Estimates, from a fitted model

# ML-estimated volume per atom [Å³]; ML-estimated Debye temperature [kelvin]
Rb<sub>4</sub>Cu<sub>4</sub>F<sub>10</sub>O: 15.77 264
Fe<sub>1.53</sub>Al<sub>0.47</sub>Mn<sub>0.03</sub>S<sub>3</sub>O<sub>12</sub>: 12.61 464
ZnTe<sub>2</sub>S<sub>5</sub>: 25.0 195
Cs<sub>4</sub>H<sub>4</sub>INO: 26.7 121
As<sub>2</sub>Sb<sub>4</sub>S<sub>7</sub>: 24.7 201
Cs3Na5Yb2Ti3F26: 15.33 289
Dy<sub>5</sub>Mg<sub>5</sub>Si<sub>6</sub>Ni<sub>4</sub>As<sub>12</sub>: 19.56 328
Pd<sub>13</sub>Br<sub>16</sub>: 24.3 154
Li<sub>5</sub>Ca<sub>2</sub>GaSn<sub>3</sub>: 21.6 306
MnBiO<sub>2</sub>Br: 18.19 217
MnH7C2LiBr2O2: 12.56 266
GdGaCo<sub>2</sub>: 16.30 301
TiGeRh: 14.95 361
Ba<sub>3</sub>Sn<sub>2</sub>Tl<sub>2</sub>: 37.6 150
ZrP2O6F2: 13.66 397
Ca<sub>4</sub>Tb<sub>2</sub>Fe<sub>2</sub>O<sub>11</sub>: 12.53 469